A fitted model's guesses for real and hypothetical materials (not simulated directly)

ML-r2SCAN run on TiGe2O6 in Pbcn finished: shear modulus = 132 GPa
ML-r2SCAN+rVV10 run on CdZn7P16 in Pc finished: shear modulus = 44.2 GPa